Estimated by a model fitted to DFT

α-Al2O3 (space group R-3c), Se on O's site next to Zn on Al's site | ML-HSE06 | binding energy of the complex (Se_O•• + Zn_Al× ⇌ (Se_O–Zn_Al)••, positive means attraction) 1.78 eV
monoclinic HfO₂ (space group P2₁/c), In_Hf-Coᵢ complex | ML-HSE06 | binding energy of the complex (In_Hf′ + Coᵢ• ⇌ (In_Hf–Coᵢ)×, positive means attraction) 0.47 eV
GaN, As_N-K_Ga complex | ML-estimated HSE06 | binding energy of the complex (neutral defects, positive means attraction) 1.02 eV
CaF₂ (space group Fm3̄m), O_F-Cᵢ complex | ML-HSE06 | binding energy of the complex (O_F′ + Cᵢ• ⇌ (O_F–Cᵢ)×, positive means attraction) 1.59 eV
3C-SiC (space group F4̄3m), Al_C-Be_Si complex | estimated HSE06 | binding energy of the complex (Al_C• + Be_Si′ ⇌ (Al_C–Be_Si)×, positive means attraction) 2.81 eV
Si, Clᵢ-Liᵢ complex | ML-HSE06 | binding energy of the complex (Clᵢ× + Liᵢ• + e⁻ ⇌ (Clᵢ–Liᵢ)×, positive means attraction) 0.68 eV
α-quartz SiO2 (space group P3221), Na on Si's site next to S on O's site | estimated HSE06 | binding energy of the complex (E_F at the CBM, positive means attraction) 0.96 eV
ZnO, In_Zn-Znᵢ complex | estimated HSE06 | binding energy of the complex (E_F at the CBM, positive means attraction) -0.5 eV
ZrSiO4 (space group I41/amd), Ta on Zr's site next to a vacancy of Zr | ML-HSE06 | binding energy of the complex (E_F at midgap, positive means attraction) 1.33 eV
β-Si₃N₄, Hf_Si-Sc_Si complex | ML-HSE06 | binding energy of the complex (Hf_Si′ + Sc_Si′ ⇌ (Hf_Si–Sc_Si)′′, positive means attraction) -0.35 eV
hexagonal La2O3 (space group P-3m1), P on La's site next to interstitial N | ML-predicted HSE06 | binding energy of the complex (P_La•• + Nᵢ• ⇌ (P_La–Nᵢ)•••, positive means attraction) 0.68 eV
wurtzite BeO (space group P6₃mc), Hf_Be-V_O complex | surrogate HSE06 | binding energy of the complex (Hf_Be• + V_O× ⇌ (Hf_Be–V_O)•, positive means attraction) 3.35 eV